Ag (100) contact to La4O4Se3 (010) by ML-r2SCAN+rVV10 with HSE06 band edges (remark: this method failed a lab check) => electron barrier 0.8 eV
R-3m Y2C(0001) on P3221 SiO2(10-10) by ML-r2SCAN+rVV10 with HSE06 band edges (remark: this method failed a lab check) => electron barrier 2.3 eV
WSi2 (101) contact to Nd2S3 (100) by ML-r2SCAN+rVV10 with HSE06 band edges (remark: this method failed a lab check; 4f levels left out) => electron barrier -0.3 eV
Pd (111) contact to Sc2O2S (0001) by ML-r2SCAN+rVV10 with HSE06 band edges (remark: this method failed a lab check) => electron barrier 1.7 eV
TaTe4 (100) contact to Cu3NbSe4 (100) by ML-r2SCAN+rVV10 with HSE06 band edges (remark: this method failed a lab check) => electron barrier 1.5 eV
PdCoO2 (01-12) contact to CuAlS2 (103) by ML-r2SCAN+rVV10 with HSE06 band edges (remark: this method failed a lab check) => electron barrier 2.1 eV
P63/mmc Zr(0001) on R3c LiTaO3(11-20) by ML-r2SCAN+rVV10 with HSE06 band edges (remark: this method failed a lab check) => electron barrier 0.6 eV
Nb (100) contact to HfS2 (0001) by ML-r2SCAN+rVV10 with HSE06 band edges (remark: this method failed a lab check) => electron barrier 0.3 eV
Pnma TiSi(001) on Fm-3m HfO2(111) by ML-r2SCAN+rVV10 with HSE06 band edges (remark: this method failed a lab check) => electron barrier 1.4 eV
Ir (100) contact to TlBiS2 (10-14) by ML-r2SCAN+rVV10 with HSE06 band edges (remark: this method failed a lab check) => electron barrier -0.3 eV
Cu (110) contact to CaF2 (111) by ML-r2SCAN+rVV10 with HSE06 band edges (remark: this method failed a lab check) => electron barrier 3.3 eV
WSi2 (001) contact to Cu2ZnSiS4 (010) by ML-r2SCAN+rVV10 with HSE06 band edges (remark: this method failed a lab check) => electron barrier 1.3 eV
Pm-3m NbIr3(110) on I41/a CaWO4(001) by ML-r2SCAN+rVV10 with HSE06 band edges (remark: this method failed a lab check) => electron barrier 1.2 eV
P63/mmc NbSe2(0001) on P-43m Cu3VSe4(100) by ML-r2SCAN+rVV10 with HSE06 band edges (remark: this method failed a lab check) => electron barrier 1.3 eV
V2AlC (0001) contact to ZnSe (110) by ML-r2SCAN+rVV10 with HSE06 band edges (remark: this method failed a lab check) => electron barrier 0.2 eV
cubic TaN (100) contact to MgBr2 (0001) by ML-r2SCAN+rVV10 with HSE06 band edges (remark: this method failed a lab check) => electron barrier 0.3 eV